Machine-learning estimates, not calculations

Compound & Method & Remark & Separation work [J m-2] \\
\hline
film of Sn(101) on YI$_3$(0001) & ML-predicted r2SCAN+rVV10 & this method failed a lab check: work of separation & 0.2 \\